README: all listed values are machine-learned estimates of what the stated method would give and should not be cited as calculations or measurements. Some random noise has been added.

Q: What is the estimated r2SCAN relaxed separation energy per unit area for Ni(001) deposited over 9.0e14 Cr atoms per square centimetre on baddeleyite-type ZrO2(-111) (remark: not checked against measurements)? A: about 1.9 J/m2.
As for a single Fe atom replacing Si and Mg substituting for Si side by side in β-Si3N4, the neutral-pair binding energy with estimated HSE06 comes out at 1.52 eV.
For the bulk-to-interface transfer energy (dopant energy at the best interface site minus that in the semiconductor) of a single Sb atom replacing Si at the interface of LaCu2 on Si(001) (remark: an idealized interface), estimated r2SCAN yields -1.2 eV.
The estimated HSE06 result for the pair binding energy (neutral charge states, negative if unbound) of a single F atom replacing Si and a single Sr atom replacing Si side by side in SiGe (F-43m) is about 2.4 eV.
Entry for the B_i defect in the interfacial region of LaGe/Si(111) (remark: an idealized interface): estimated r2SCAN dopant segregation energy (positive if the dopant prefers the semiconductor interior to every interface site) = -2.6 eV.
Method: estimated HSE06; property: interstitial trapping energy (energy before capture minus energy after, neutral charge states throughout); structure: the defect in Si made by adding the O interstitial to a complex of one vacancy and two As on adjoining lattice sites; value: 2.5 eV.
Checked the estimated HSE06 defect binding energy (pair and separate parts all uncharged, positive means bound) for the 1NN complex of F at an interstitial site with a single S interstitial in GaSb and got 1.10 eV.
The estimated r2SCAN+rVV10 prediction for the separation energy per unit area (after relaxation, impurity kept on the side that minimizes the energy) of the Os(0001)/B-ended NbB2(0001) (aluminium diboride structure) boundary decorated with C at an areal density of 5.2 nm^-2 (remark: this method has passed no lab check, and failed one on pairs that react) is 3.1 J/m².
The estimated HSE06 data give the defect-pair binding energy (all species neutral, positive for attraction) for a defect pair in InGaAs2 with one Ag atom in place of a host In atom next to Be substituting for In as 0.3 eV.
Modelling the N_i defect at an interface site in the Nb3Au2/Ge(111) stack (remark: an idealized interface) with estimated r2SCAN, one finds that the best-site segregation energy is about -4.7 eV.
Q: What is the estimated r2SCAN+rVV10 work of separation after relaxation for an interface holding 1.0e15 atoms/cm² of Ti between Sb(0001) and Sc2O3(110) (bixbyite structure) (remark: this method failed a lab check: a work of adhesion's change between two substrates)? A: 0.55 J/m².
We consider MnP-type NiSi(011) covered first with S at 4.5 atoms per nm² and then with Bi(0001) (remark: this method has passed no lab check, and failed one on pairs that react), for which the estimated r2SCAN+rVV10 film-substrate work of separation (including relaxation, with the impurity remaining on the surface where it is more stable) is 0.74 J/m2.
Within the estimated HSE06 approximation, the defect-pair binding energy for Ge at a site normally held by Be directly beside In at a site normally held by Be in BeO (remark: all defects neutral) takes the value about -0.49 eV.
Estimated r2SCAN minimum segregation energy (interface minus semiconductor interior, at the most favourable site) for substitutional Mg in the interfacial region of ZrVSi/Si(001) (remark: an idealized interface): -2.0 eV.
Going by estimated r2SCAN, the interface segregation energy (lowest-energy interface site minus semiconductor bulk site) for substitutional Ga on the Si site at the interface of ZrGe on Si(001) (remark: an idealized interface) should be about -0.7 eV.
